compound	space group	case	functional	remark	result
Ba₂AcZr₃AsO₈	P4/nmm	phosphorus interstitial (Pᵢ)	an ML model of the study of a defect (r²SCAN, against HSE06's band edges)	further charges may be stable	E_f(defect) at EF = (EV + EC)/2 for the most favorable chemical potentials 3.52 eV
LaAg₃Te₂Se₃	P1̄	strontium-for-tellurium substitution (SrTe), under the most favorable growth conditions for the defect	ML-r²SCAN+rVV10 with HSE06 band edges	further charges may be stable	defect formation energy E^f for a mid-gap Fermi level 1.86 eV
copper(I) thiocyanate	P6₃mc	oxygen-for-sulfur substitution (OS)	an ML model of the study of a defect (r²SCAN, against HSE06's band edges)	further charges may be stable	E_f(defect) at EF = (EV + EC)/2 for the most favorable chemical potentials 0.61 eV
C₃H₂KN₅O₅	P2₁/c	native oxygen interstitial (Oᵢ), under the most favorable growth conditions for the defect	ML-r²SCAN with HSE06 band edges	further charges may be stable	defect formation energy E^f for a mid-gap Fermi level 1.58 eV
SrGeTe2	R-3m	Se on Te's site, in the growth that favours it most	ML-r²SCAN+rVV10 with HSE06 band edges	further charges may be stable	defect formation energy E^f for a mid-gap Fermi level 0.16 eV
Ag₂CdSnSe₂S₂	C2	gallium-for-tin substitution (GaSn), under the most favorable growth conditions for the defect	ML-r²SCAN with HSE06 band edges	further charges may be stable	defect formation energy E^f for a mid-gap Fermi level 0.54 eV
Sr3P4	Fdd2	N on P's site, in the growth that favours it most	ML-r²SCAN+rVV10 with HSE06 band edges	further charges may be stable	defect formation energy E^f for a mid-gap Fermi level 1.71 eV
Cd₃BeSe₄	P4̄3m	cadmium vacancy (VCd), under the most favorable growth conditions for the defect	ML-r²SCAN+rVV10 with HSE06 band edges	further charges may be stable	defect formation energy E^f for a mid-gap Fermi level 1.36 eV
CuMn₂AlSe₄	I4̄2m	nitrogen-for-selenium substitution (NSe), under the most favorable growth conditions for the defect	ML-r²SCAN with HSE06 band edges	further charges may be stable	defect formation energy E^f for a mid-gap Fermi level 2.29 eV
Ca₂ZnN₂	I4/mmm	manganese-for-zinc substitution (MnZn), under the most favorable growth conditions for the defect	ML-r²SCAN with HSE06 band edges	further charges may be stable	defect formation energy E^f for a mid-gap Fermi level 0.73 eV
MgSn2WO6	R3	O vacancy, in the growth that favours it most	ML-r²SCAN with HSE06 band edges	further charges may be stable	defect formation energy E^f for a mid-gap Fermi level 1.78 eV
PbSm₂ZrO₇	P4₁22	fluorine-for-oxygen substitution (FO), under the most favorable growth conditions for the defect	ML-r²SCAN with HSE06 band edges	further charges may be stable	defect formation energy E^f for a mid-gap Fermi level -0.14 eV
BaPd₂S₄	P2₁/m	arsenic-for-sulfur substitution (AsS), under the most favorable growth conditions for the defect	ML-r²SCAN with HSE06 band edges	further charges may be stable	defect formation energy E^f for a mid-gap Fermi level 1.11 eV
ZnSc₂Se₄ spinel	-	hydrogen interstitial (Hᵢ)	an ML model of the study of a defect (r²SCAN+rVV10, against HSE06's band edges)	further charges may be stable	E_f(defect) at EF = (EV + EC)/2 for the most favorable chemical potentials 1.36 eV
CsKTe	P4/nmm	native cesium interstitial (Csᵢ), under the most favorable growth conditions for the defect	ML-r²SCAN+rVV10 with HSE06 band edges	further charges may be stable	defect formation energy E^f for a mid-gap Fermi level 0.14 eV
BaCaTe4	P4/nbm	F on Te's site, in the growth that favours it most	ML-r²SCAN+rVV10 with HSE06 band edges	further charges may be stable	defect formation energy E^f for a mid-gap Fermi level 1.27 eV
CuGaO2	R-3m	Br on O's site, in the growth that favours it most	ML-r²SCAN with HSE06 band edges	further charges may be stable	defect formation energy E^f for a mid-gap Fermi level 3.97 eV
GaAl3N4	P-43m	Pd on Ga's site, in the growth that favours it most	ML-r²SCAN with HSE06 band edges	further charges may be stable	defect formation energy E^f for a mid-gap Fermi level 6.01 eV
In₂GeSe₄	Pnma	selenium antisite on the indium site (SeIn), under the most favorable growth conditions for the defect	ML-r²SCAN with HSE06 band edges	further charges may be stable	defect formation energy E^f for a mid-gap Fermi level 1.75 eV
BiVO4	I41/amd	Ge on V's site, in the growth that favours it most	ML-r²SCAN with HSE06 band edges	further charges may be stable	defect formation energy E^f for a mid-gap Fermi level 0.30 eV
ordered In₀.₂₅Al₀.₇₅P	P4̄3m	magnesium-for-indium substitution (MgIn)	an ML model of the study of a defect (r²SCAN, against HSE06's band edges)	further charges may be stable	E_f(defect) at EF = (EV + EC)/2 for the most favorable chemical potentials 0.51 eV
ordered Mg₀.₅Zn₀.₅Se₀.₅S₀.₅	P3m1	aluminum-for-zinc substitution (AlZn), under the most favorable growth conditions for the defect	ML-r²SCAN with HSE06 band edges	further charges may be stable	defect formation energy E^f for a mid-gap Fermi level -0.55 eV
CaBi₂O₄	C2/m	chlorine-for-oxygen substitution (ClO), under the most favorable growth conditions for the defect	ML-r²SCAN with HSE06 band edges	further charges may be stable	defect formation energy E^f for a mid-gap Fermi level 0.75 eV
CdSnAsP	I2₁2₁2₁	lithium-for-cadmium substitution (LiCd), under the most favorable growth conditions for the defect	ML-r²SCAN+rVV10 with HSE06 band edges	further charges may be stable	defect formation energy E^f for a mid-gap Fermi level 0.66 eV
zinc silicon phosphide	I4̄2d	phosphorus vacancy (VP), under the most favorable growth conditions for the defect	ML-r²SCAN with HSE06 band edges	further charges may be stable	defect formation energy E^f for a mid-gap Fermi level 2.56 eV
Sr2AsCl2	P21/c	Cl vacancy, in the growth that favours it most	ML-r²SCAN+rVV10 with HSE06 band edges	further charges may be stable	defect formation energy E^f for a mid-gap Fermi level 1.03 eV
Ag3SbSe2S2	C2	Ca on Sb's site, in the growth that favours it most	ML-r²SCAN+rVV10 with HSE06 band edges	further charges may be stable	defect formation energy E^f for a mid-gap Fermi level 2.43 eV
Sc2Si2O7	Fd-3m	interstitial H	an ML model of the study of a defect (r²SCAN, against HSE06's band edges)	further charges may be stable	E_f(defect) at EF = (EV + EC)/2 for the most favorable chemical potentials 1.81 eV
BeMgSi₂As₄	I4̄2m	hydrogen interstitial (Hᵢ)	an ML model of the study of a defect (r²SCAN, against HSE06's band edges)	further charges may be stable	E_f(defect) at EF = (EV + EC)/2 for the most favorable chemical potentials 1.42 eV
Mg2TaN3	C2/m	C on N's site, in the growth that favours it most	ML-r²SCAN with HSE06 band edges	further charges may be stable	defect formation energy E^f for a mid-gap Fermi level 1.60 eV
YBiS₃	P2₁/m	tin-for-bismuth substitution (SnBi), under the most favorable growth conditions for the defect	ML-r²SCAN+rVV10 with HSE06 band edges	further charges may be stable	defect formation energy E^f for a mid-gap Fermi level 0.46 eV
Sr₅P₈	C2/m	arsenic-for-phosphorus substitution (AsP), under the most favorable growth conditions for the defect	ML-r²SCAN+rVV10 with HSE06 band edges	further charges may be stable	defect formation energy E^f for a mid-gap Fermi level -0.04 eV